Machine-learning estimates, not calculations

Calculations on Sn hopping between interstitial positions in zircon-type ZrSiO4 (No. 141) (neutral) with estimated r2SCAN meta-GGA yield a migration barrier of 0.49 eV.
Calculations on vacancy-assisted diffusion of substitutional Co on C sites in 4H-silicon carbide (No. 186) (neutral) with surrogate r2SCAN meta-GGA yield a migration barrier of 4.16 eV.
With estimated HSE06 hybrid DFT, we obtain for Al hopping between interstitial positions in monoclinic hafnium oxide (No. 14) (+1 charge state) a migration barrier of 2.71 eV.
Calculations on Sn hopping between interstitial positions in rhombohedral lanthanum aluminate (No. 167) (+2 charge state) with ML-estimated HSE06 hybrid DFT yield a migration barrier of 1.45 eV.
With surrogate r2SCAN meta-GGA, we obtain for In migration by the interstitial mechanism in ZrO2 (P42/nmc) (tetragonal, charge +3) a migration barrier of 2.1 eV.